| Formula | Space group | Functional | Remark | Result |
|---|---|---|---|---|
| rhombohedral Na1 Pm1 S2 | R3̄m, no. 166 | ML-hybrid DFT (HSE06) | - | electronic part of the relative permittivity (ε_el) 4.75 |
| amorphous Zr₀.₅₅Si₀.₂La₀.₁₆Hf₀.₀₉O₁.₉₂ | - | ML-r²SCAN+rVV10 | a learned potential made the glass | E-modulus 112 GPa |
| Pbcm CaNb₂O₄(010) with an Ibam SiS₂(100) overlayer | - | ML-r²SCAN+rVV10 | this method failed a lab check | work of separation per unit area 0.62 J/m2 |
| hexagonal Ag1 K1 Se1 | P6₃/mmc, no. 194 | ML-DFT (r2SCAN) | without LO-TO splitting | highest phonon wavenumber at q = 0 (without LO–TO splitting) 165 cm⁻¹ |
| amorphous Mg68C17N15 at 1.877 g/cm³ | - | ML-r²SCAN+rVV10 | a learned potential made the glass | E-modulus 61 GPa |
| trigonal Ag5 Cl9 I2 | P3̄m1, no. 164 | ML-r²SCAN+rVV10 | - | bulk modulus K 25.0 GPa |
| Pbcn Mo₂C(010)/F4̄3m InP(110) interface | - | ML-r²SCAN+rVV10 with HSE06 band edges | this method failed a lab check | electron barrier height 0.44 eV |
| monoclinic Cl6 Co1 K1 Sc1 | C2, no. 5 | ML-r²SCAN+U | - | effective mass (holes) 8.6 m_0 |